| Crystal | Space group | Case | Functional | Remark | Result |
|---|---|---|---|---|---|
| Sr₁₂Li₁₀SeO₃₅ | P-3m1 | - | ML-r²SCAN and HSE06 | - | static k value 14 |
| barium dioxide | I4/mmm | P-for-O substitution (PO) | an ML model of the study of a defect (r²SCAN, against HSE06's band edges) | further charges may be stable | ΔE_f of the defect at midgap under optimal growth conditions for its formation 7.4 eV |
| calcium hydroxide chloride | P6₃mc | - | ML-HSE06 | - | ε_∞ 2.7 |
| Na14Th7MgCu14Se29 | P-6m2 | - | ML-r²SCAN | - | high-frequency dielectric constant ε_∞ (r2SCAN) 6.7 |
| ZnGa₂C₂ | P4₂/nmc | - | ML-HSEsol | - | estimated E_g 0.9 eV |
| a-Zn–Nb–Ni–Cu (30 at.% Zn, 28 at.% Nb, 26 at.% Ni and 16 at.% Cu) | - | - | ML-r²SCAN | a learned potential made the glass | formation energy 0.0 eV atom⁻¹ |
| ScDyTe₃ | Pnma | - | ML-r²SCAN+rVV10 | - | electron effective mass m* 0.8 m₀ |
| BaCaMgSb₂ | Cmc2₁ | - | ML-r²SCAN and r²SCAN+rVV10 | - | static k value 16 |
| melt-quenched amorphous TaGeOx (Ta:Ge = 78:22) | - | - | ML-r²SCAN+rVV10 | a learned potential made the glass | formation energy -2.8 eV atom⁻¹ |
| PtSn/InAlAs₂(110) Schottky junction | - | - | ML-r²SCAN | - | specific interfacial energy 0.7 J/m² |
| NiWSiO₆ | C2/m | - | ML-r²SCAN+U | without LO-TO splitting | highest optical phonon frequency at Γ 944 1/cm |
| amorphous Sr55Si45 oxynitride with 33% N | - | - | ML-r²SCAN | a learned potential made the glass | estimated gap with tail states 2.6 eV |
| UZr₇B₁₆(11-21) surface | P6/mmm | - | ML-r²SCAN+rVV10 | - | specific surface energy 3.3 J/m² |
| interface of AlN with In₀.₁₂₅Al₀.₃₁₂₅Ga₀.₅₆₂₅N, pseudomorphic on Al₀.₁₈₇₅Ga₀.₈₁₂₅N(0001) | - | - | ML-HSE06 with spin–orbit coupling | this method failed a lab check | CBO (In₀.₁₂₅Al₀.₃₁₂₅Ga₀.₅₆₂₅N relative to AlN) -1.4 eV |
| CsNaLiSb | Pmn2₁ | Sr-for-Cs substitution (SrCs) | ML-HSE06 | further charges may be stable | (+/0) charge transition level above the VBM 1.3 eV |
| SiGe₃ covered by a-In₂O₃ | - | - | ML-r²SCAN with hybrid band edges | a learned potential made the glass; this method failed a lab check | conduction band offset (In₂O₃ relative to SiGe₃) -1.2 eV |
| Sr0.5Ca0.5SnO3/BaSn0.25Ti0.75O3 on SrHfO3(001) | - | - | an ML model of a dielectric-dependent hybrid with spin–orbit coupling | this method failed a lab check | CBO (BaSn₀.₂₅Ti₀.₇₅O₃ relative to Sr₀.₅Ca₀.₅SnO₃) -0.1 eV |
| Cu₆Ga₅(001) surface | Cm | - | ML-r²SCAN | - | specific surface energy 1.0 J/m² |
| amorphous Ta52Hf39Zr9 oxide | - | - | ML-r²SCAN+rVV10 | a learned potential made the glass | formation energy -3.3 eV atom⁻¹ |
| interface between Sb(0001) and ζ-Fe2N-type W₂C(101) | - | - | ML-r²SCAN+rVV10 | this method failed a lab check | interfacial cleavage energy 1.8 J/m² |
| Rb₁₁Tl₆Cl₂₉ | C2/m | - | ML-r²SCAN+rVV10 | - | effective mass of holes 5 m₀ |
| melt-quenched amorphous Si₀.₂₂₈C₀.₇₇₂:H (21 at.% H, mass density 2.265 g cm⁻³) | - | - | ML-r²SCAN+rVV10 | a learned potential made the glass | formation energy 0.3 eV atom⁻¹ |
| NaInTeO5 | C2/c | - | ML-r²SCAN | - | estimated E_g 2.1 eV |
| Co₃SbAs(0001) surface | P3m1 | - | ML-r²SCAN+rVV10 | - | specific surface energy 1.0 J/m² |
| InSi₂TeS₅ | P2₁/c | - | ML-r²SCAN and r²SCAN+rVV10 | - | static k value 10 |
| β-Ga2O3/β-Al1.5Ga0.5O3 on β-Al0.75In0.5Ga0.75O3(−201) | - | - | an ML model of a dielectric-dependent hybrid with spin–orbit coupling | this method failed a lab check | VBO (β-Ga₂O₃ relative to β-Al₁.₅Ga₀.₅O₃) 0.4 eV |
| RbTlHfSe₃ | P2₁/m | - | ML-r²SCAN+rVV10 | - | formation energy from the elements -1.3 eV atom⁻¹ |
| TaMo4S5 | P4/mmm | - | ML-r²SCAN | - | B_0 112 GPa |
| Th9In2As8 | Fm-3m | - | ML-r²SCAN | - | estimated E_g 0.0 eV |
| interface of GaN with In₀.₂₅Al₀.₄₃₇₅Ga₀.₃₁₂₅N, pseudomorphic on GaN(10−10) | - | - | ML-HSE06 with spin–orbit coupling | this method failed a lab check | VBO (GaN relative to In₀.₂₅Al₀.₄₃₇₅Ga₀.₃₁₂₅N) 0.0 eV |
| Sr₂HgO₃ | P-3m1 | - | ML-r²SCAN | without LO-TO splitting | highest optical phonon frequency at Γ 562 1/cm |
| interface of In₀.₀₆₂₅Al₀.₉₃₇₅As₀.₅P₀.₅ with In₀.₅₆₂₅Ga₀.₄₃₇₅As₀.₁₈₇₅P₀.₈₁₂₅, pseudomorphic on In₀.₁₂₅Al₀.₈₇₅Sb(001) | - | - | ML-HSE06 with spin–orbit coupling | this method failed a lab check | VBO (In₀.₀₆₂₅Al₀.₉₃₇₅As₀.₅P₀.₅ relative to In₀.₅₆₂₅Ga₀.₄₃₇₅As₀.₁₈₇₅P₀.₈₁₂₅) -0.2 eV |